In place of calculations or measurements, all entries below give a machine-learned model's estimate of what the named method would yield. Some random noise has been added.

As for the 1NN complex of a single Y atom replacing Ge with La occupying one Si site in SiGe, the neutral-pair binding energy (positive when the pair is more stable than its separate neutral parts) with estimated HSE06 comes out at about 2.6 eV.
Using estimated HSE06, we find that the pair dissociation energy (energy needed to split the neutral pair into isolated neutral defects) for a pair of adjacent defects in SiC (P63mc) comprising interstitial B and an interstitial Ag atom is 1.58 eV.
Note that the estimated HSE06 pair binding energy for interstitial Ni next to Li at a site normally held by In in InGaAs2 (P-4m2) (remark: all defects neutral) is 1.29 eV.
If you need the pair dissociation energy (energy needed to split the neutral pair into isolated neutral defects) for the nearest-neighbour pair of interstitial Ag and Ga occupying one Si site in SiGe, ordered as zinc blende (the real alloy is random), estimated HSE06 gives 1.45 eV.
When C substituting for Si at an interface site in the TaSn2/SiGe(001) stack (remark: an idealized interface) is treated with estimated r2SCAN, the segregation energy per atom (most stable interface position minus a position inside the semiconductor) is -0.5 eV.
The entry for one Hf atom in an interstitial position at the buried interface of Ni4B3-covered Si(001) (remark: an idealized interface) records the estimated r2SCAN interfacial segregation energy (energy at the preferred interface site, taking the semiconductor interior as zero) as -2.83 eV.
For a pair of adjacent defects in monolayer WSe2 comprising a single Cl atom replacing Se and a single vanadium adatom, the estimated HSE06 pairing energy (isolated neutral defects minus neutral pair, positive if bound) is 2.3 eV.
The pair binding energy (neutral charge states, negative if unbound) for the first-neighbour pair formed by the V_Si defect and the Zn_Si substitutional defect in SiGe, ordered as zinc blende (the real alloy is random), according to estimated HSE06, is about 0.8 eV.
For a system consisting of the Yb (fcc)/Si(111) interface with the Hf interstitial (remark: an idealized interface), the estimated r2SCAN dopant segregation energy (positive if the dopant prefers the semiconductor interior to every interface site) is -2.1 eV.
Next is Cd on the In sublattice in the first coordination shell of substitutional Bi on the O site in bixbyite In2O3, where estimated HSE06 puts the pair dissociation energy (energy needed to split the neutral pair into isolated neutral defects) at 1.8 eV.
The estimated r2SCAN+rVV10 functional places the work of adhesion (energy per area to part the interface into relaxed surfaces, leaving the impurity where the energy is lower) for wurtzite-type ZnO(10-10) covered first with 4.0 atoms of S per square nanometre and then with Li(110) (remark: this method failed a lab check: a work of adhesion's change between two substrates) at 1.4 J/m2.
Estimated r2SCAN+rVV10 predicts the film-substrate work of separation (including relaxation, with the impurity remaining on the surface where it is more stable) for NiSi(111) (MnP structure) covered first with 4.4 atoms of O per square nanometre and then with NiAl(110) (remark: this method has passed no lab check, and failed one on pairs that react) to be 2.47 J/m².
